Neural-network predictions for real and hypothetical materials (not first-principles results):

InPt₄Au₈ (space group I4/mmm) by ML-r2SCAN => interband ε2 (0.75 eV) 44.4
YTi₂Ni₉ (space group P4/mmm) by ML-r2SCAN => interband ε2 (0.75 eV) 12.4